* Fe2Pt8Al (C2/m, #12): ML-r2SCAN enthalpy of formation -0.39 eV per atom